Properties predicted by machine learning for materials that may not exist

[ML-DFT-r2SCAN] Co8N7 (Fm-3m): resistivity at 300 K = 39.9 μΩ cm
[ML-DFT-r2SCAN] LaAuAl (P-62m): resistivity at 300 K = 69 μΩ cm
[ML-DFT-PBEsol] tetragonal LaRuSi (P4/nmm, no. 129): resistivity at 300 K = 48 μΩ cm
[ML-DFT-r2SCAN] hexagonal Nb2GeC (P6_3/mmc, no. 194): resistivity at 300 K = 22.7 μΩ cm
[ML-DFT-r2SCAN] tetragonal Sr4Pt3Au9 (I-42d, no. 122): resistivity at 300 K = 32.0 μΩ cm
[ML-DFT-r2SCAN] tetragonal Sr2Sc2AlGa (I4/mmm, no. 139): resistivity at 300 K = 82 μΩ cm
[ML-DFT-r2SCAN] tetragonal Ti4GeSbC2 (I4mm, no. 107): resistivity at 300 K = 23.2 μΩ cm
[ML-DFT-r2SCAN] Li9Ga6FeAg (R-3m): resistivity at 300 K = 28.2 μΩ cm
[ML-PBEsol + SOC] cubic EuPdH3 (Pm-3m, no. 221): resistivity at 300 K = 7.8 μΩ cm
[ML-DFT-r2SCAN] Mo3Cr3B4 (P6/mmm): resistivity at 300 K = 53 μΩ cm
[ML-DFT-r2SCAN] Nb6Ga9Re3Ni13W3 (C2/m): resistivity at 300 K = 88 μΩ cm
[ML-PBEsol + SOC] V3Se5 (C2/m): resistivity at 300 K = 163 μΩ cm
[ML-DFT-r2SCAN] Os2Al3 (I4/mmm): resistivity at 300 K = 11.2 μΩ cm
[ML-DFT-PBEsol] trigonal Fe7Re2Si3Ge (P-3m1, no. 164): resistivity at 300 K = 78 μΩ cm
[ML-DFT-r2SCAN] Lu2Mn3Zn8Al6 (P1): resistivity at 300 K = 63 μΩ cm
[ML-DFT-r2SCAN] trigonal Al2SiB2 (P3m1, no. 156): resistivity at 300 K = 9.0 μΩ cm